Estimates for ideal, clean interfaces

Within ML-predicted r2SCAN+rVV10, cubic ScS(100) deposited on hexagonal YCu5(0001) is found to have a work of separation of 1.45 J m-2.
tetragonal NbPd3(101) deposited on B2 HoRh(100) was studied in ML-predicted r2SCAN+rVV10, where its work of separation equals 4.72 J m-2.
CrB-type NiB(010) deposited on hexagonal ScTe(10-11) was studied in ML-predicted r2SCAN+rVV10, where its work of separation equals 2.27 J m-2.
tetragonal TaO2(100) deposited on cubic PbS(100) was studied in ML-predicted r2SCAN+rVV10 (remark: this method failed a lab check: work of separation), where its work of separation equals 0.48 J m-2.